Machine-learning estimates, not calculations

## Ru₄Si₃(010)/ThIr₅(101̄0)
ML-predicted r2SCAN+rVV10 results
ideal work of separation: 4.21 J/m2